## CaTiF6 [R-3]
ML-r2SCAN shifted to the HSE06 gap results
RI at 589 nm (polarization ⊥ c): 1.49

## ZrLaCo4 [F-43m]
ML-DFT-r2SCAN results
cohesion energy: 4.79 eV atom⁻¹

## Cl4LiV [P-1, triclinic]
ML-r2SCAN+U+rVV10 results
energy offset of the next same-spin conduction band: 0.36 eV

## B2O12SSi2SrTe [P2_1/c, monoclinic]
ML-r2SCAN+rVV10 results
electron DOS effective mass: 7.8 m0